Machine-learning estimates, not calculations

Si-terminated Mo5Si3(110)/Ir(111) interface by ML-predicted r²SCAN+rVV10 (remark: this method has passed no lab check, and failed one on pairs that react) => work of separation 4.28 J/m²
Pt(111) with a Zr5Ge3(0001) overlayer by ML-predicted r²SCAN+rVV10 => work of separation 4.7 J/m²
Pm-3m Cu3Au(100) on Pnma ZrGe(110) by ML-predicted r²SCAN+rVV10 => work of separation 2.86 J/m²
Li2CeP2(0001) with a ZrSi(010) overlayer by ML-predicted r²SCAN+rVV10 (remark: this method failed a lab check: work of separation) => work of separation 0.69 J/m²
monoclinic HfO2(10-1) with a WN(0001) overlayer by ML-predicted r²SCAN+rVV10 (remark: this method failed a lab check: work of separation) => work of separation 2.29 J/m²
Ni3P(100) with a LaMg3(110) overlayer by ML-predicted r²SCAN+rVV10 => work of separation 3.05 J/m²
Ca-terminated CaTiO3(010)/Be(0001) interface by ML-predicted r²SCAN+rVV10 (remark: this method failed a lab check: a work of adhesion's change between two substrates) => work of separation 1.13 J/m²
YIr2(100) with a fcc Co(100) overlayer by ML-predicted r²SCAN+rVV10 => work of separation 3.5 J/m²
R-3 Pd20Te7(01-12) on I41/amd YSi2(001) by ML-predicted r²SCAN+rVV10 => work of separation 2.99 J/m²
WO3(001)/Ni(111) interface by ML-predicted r²SCAN+rVV10 (remark: this method failed a lab check: a work of adhesion's change between two substrates) => work of separation 0.95 J/m²
W2C(010) with a Ti2O(10-10) overlayer by ML-predicted r²SCAN+rVV10 => work of separation 5.52 J/m²
Fm-3m Co2FeAl(100) on P4/nmm CaHCl(001) by ML-predicted r²SCAN+rVV10 (remark: this method failed a lab check: work of separation) => work of separation 0.62 J/m²